Neural-network predictions for materials that may not exist:

tetragonal intermetallic SrIn5Ga (space group No. 123) / ML-r2SCAN / G: 15.0 GPa
Re(0001)/HfO2(110) (polar orthorhombic hafnia structure) / ML-r2SCAN+rVV10 with HSE06 band edges / ΦBn: 2.58 eV
amorphous 68.3SiO2·22La2O3·9.8TiO2 / an ML model of a learned potential / density (d): 3.96 g cm⁻³
Cs10Sr3Zr10Cd2Se30 (space group P21/c) / ML-r2SCAN+rVV10 / electron effective mass m*: 1.02 m0
orthorhombic cesium gold hydride (Cs2AuH2) (space group No. 64) / ML-HSE06 / predicted energy gap: 0.16 eV
YSb(100) deposited on KO(010) / ML-r2SCAN+rVV10 (remark: this method failed a lab check) / separation work: 0.54 J/m^2
amorphous Si36Ge31Se33 / ML-r2SCAN+rVV10 (remark: a learned potential made the glass) / Young's modulus: 56 GPa
cubic cesium bismuth oxide (CsBi2O6) (space group No. 227) / ML-PBEsol / G: 39.6 GPa
BeY on amorphous Al2O3 with 4.5 O/nm² between them / ML-r2SCAN (remark: a learned potential made the glass; this method failed a lab check) / effective gate work function φm,eff: 3.23 eV
cubic Ba2BePd2PbO9 (space group No. 217) / ML-r2SCAN+U and HSE06 / εs: 13.6
triclinic Mg3Nb2TePdO12 (space group No. 2) / ML-r2SCAN / valence-band hole effective mass: 7.8 m0
AlGaN2(000-1)–RuB2 interface / ML-r2SCAN with HSE06 band edges (remark: this method failed a lab check) / ΦBn: 1.23 eV
Ca3HfO5 (space group I4/mcm) / ML-HSE06 / predicted energy gap: 4.40 eV
P21/c Ag2SiS3(001) on I4/mmm K2HgO2(001) / ML-r2SCAN+rVV10 (remark: this method failed a lab check) / separation work: 0.42 J/m^2
Sr2ZnSbP (space group P-1) / ML-r2SCAN+rVV10 / bulk modulus B0: 39.6 GPa
(010)-oriented monoclinic Sn3TeS2 surface (space group No. 14) / ML-r2SCAN+rVV10 / ionization potential (IP): 4.63 eV
(100)-oriented monoclinic Cu2MgSiSe2S2 surface (space group No. 5) / ML-r2SCAN / ionization potential (IP): 5.04 eV
(001)-oriented monoclinic intermetallic Hf2Mo2Ag3 surface (space group No. 12) / ML-r2SCAN / surface formation energy: 1.05 J/m^2
monoclinic Nd4S3Br6 (space group No. 15) / ML-r2SCAN+rVV10 / bulk modulus B0: 46.7 GPa
trigonal BaPtSeO6 (space group No. 149) / ML-r2SCAN / electron effective mass m*: 1.56 m0
TiN(001) on La2O3(0001) (A-type sesquioxide structure) / ML-r2SCAN+rVV10 with HSE06 band edges / ΦBn: 1.27 eV
monoclinic C12H12CuN2O6Se (space group No. 15) / ML-HSE06 / predicted energy gap: 3.64 eV
trigonal CsTa(PO4)2 (space group No. 147) / ML-r2SCAN / predicted energy gap: 4.25 eV
(111)-oriented tetragonal intermetallic IrAl3 surface (space group No. 136) / ML-r2SCAN+rVV10 / work function Φ: 4.34 eV